Calculated results with some random noise added

Formula; Space group; System; Method; Remark; Result
GaAs; -; mobile interstitial Ti with charge +2, zinc-blende, unpaired electrons: 2; approximate r2SCAN; -; hopping barrier for long-range diffusion (in all three dimensions) 1.23 eV
GeO2; P42/mnm; Y(Ge) diffusing via V(Ge), q = -5, rutile; approximate HSE06; The guest and the vacancy have formal charges of one sign, so they may repel, and be kept together only by the definition; migration energy (within the (1 1 0) plane) 2.86 eV
TiO2; I41/amd; Cl migration by the interstitial mechanism, anatase, charge +1; approximate HSE06; -; rate-limiting migration barrier (within the (0 0 1) plane) 1.17 eV
Cu2O; Pn-3m; interstitial Pd in the 0 charge state, cuprite; approximate r2SCAN; -; long-range migration barrier (in all three dimensions) 0.13 eV